Properties predicted by machine learning for known or invented materials.

| compound | method | remark | result |
|---|---|---|---|
| LaTeS glass (atomic ratio La:Te:S = 11:41:48) | ML-r2SCAN+D3 | a learned potential made the glass | estimated gap without tail states 1.1 eV |
| Si–Al–Ta–O glass (25.5 at.% Si, 4.7 at.% Al, 3.4 at.% Ta and 66.4 at.% O) | ML-r2SCAN | a learned potential made the glass | estimated gap with tail states 4.1 eV |
| Al–Y–Si–Sc–O glass (26.3 at.% Al, 7.1 at.% Y, 3.5 at.% Si, 2.4 at.% Sc and 60.7 at.% O) | ML-HSE06 | a learned potential made the glass | estimated gap with tail states 5.4 eV |
| GeSbTe glass (atomic ratio Ge:Sb:Te = 30:4:66) | ML-HSE06 | a learned potential made the glass | estimated gap without tail states 1.2 eV |
| AsSe glass (atomic ratio As:Se = 15:85) | ML-r2SCAN+D3 | a learned potential made the glass | estimated gap without tail states 1.6 eV |
| Si–Al–O–N glass (22.9 at.% Si, 16.6 at.% Al, 39.9 at.% O and 20.6 at.% N) | ML-r2SCAN | a learned potential made the glass | estimated gap with tail states 3.6 eV |
| GaGeAsTe glass (atomic ratio Ga:Ge:As:Te = 41:16:23:20) | ML-HSE06 | a learned potential made the glass | estimated gap without tail states 1.7 eV |
| Si–Al–Ta–O–N glass (18.2 at.% Si, 11.6 at.% Al, 5.3 at.% Ta, 61.1 at.% O and 3.9 at.% N) | ML-r2SCAN | a learned potential made the glass | estimated gap with tail states 3.4 eV |
| amorphous La72Al19Si9 oxide | ML-HSE06 | a learned potential made the glass | estimated gap with tail states 5.1 eV |
| amorphous Si85La9Mg6 oxide | ML-r2SCAN | a learned potential made the glass | estimated gap with tail states 4.5 eV |
| AlGeTe glass (atomic ratio Al:Ge:Te = 24:15:61) | ML-HSE06 | a learned potential made the glass | estimated gap without tail states 1.6 eV |
| GeSiAsSe glass (atomic ratio Ge:Si:As:Se = 13:41:13:33) | ML-HSE06 | a learned potential made the glass | estimated gap without tail states 2.0 eV |
| amorphous Ga17Si9Te62Se12 | ML-r2SCAN+D3 | a learned potential made the glass | estimated gap without tail states 1.1 eV |
| GeSiS glass (atomic ratio Ge:Si:S = 31:3:66) | ML-r2SCAN+D3 | a learned potential made the glass | estimated gap without tail states 2.3 eV |
| GeSbTe glass (atomic ratio Ge:Sb:Te = 26:17:57) | ML-HSE06 | a learned potential made the glass | estimated gap without tail states 1.2 eV |
| GeSe glass (atomic ratio Ge:Se = 26:74) | ML-r2SCAN+D3 | a learned potential made the glass | estimated gap without tail states 1.8 eV |
| amorphous Ta44Si29Y27 oxide | ML-r2SCAN | a learned potential made the glass | estimated gap with tail states 4.0 eV |
| amorphous Si44Ta40La16 oxide | ML-r2SCAN | a learned potential made the glass | estimated gap with tail states 4.0 eV |
| amorphous Si73Y22La5 oxide | ML-HSE06 | a learned potential made the glass | estimated gap with tail states 5.9 eV |
| Si–Y–Ta–O glass (31.16 at.% Si, 1.68 at.% Y, 0.67 at.% Ta and 66.5 at.% O) | ML-r2SCAN | a learned potential made the glass | estimated gap with tail states 5.0 eV |
| Ge–Sr–Ti–O–N glass (24.3 at.% Ge, 15.7 at.% Sr, 1.2 at.% Ti, 42.9 at.% O and 15.9 at.% N) | ML-r2SCAN | a learned potential made the glass | estimated gap with tail states 2.8 eV |
| Si–Y–La–Al–O glass (18.5 at.% Si, 10.5 at.% Y, 3.6 at.% La, 3.6 at.% Al and 63.7 at.% O) | ML-HSE06 | a learned potential made the glass | estimated gap with tail states 5.8 eV |
| amorphous As oxynitride with 37% N | ML-HSE06 | a learned potential made the glass | estimated gap with tail states 3.1 eV |
| GeSiSbSeS glass (atomic ratio Ge:Si:Sb:Se:S = 11:14:7:44:24) | ML-HSE06 | a learned potential made the glass | estimated gap without tail states 2.7 eV |